ML-r2SCAN gives a (010)-oriented surface of Zn2W2N5 (C2/m) a tensile surface stress averaged over directions of 1.15 N/m.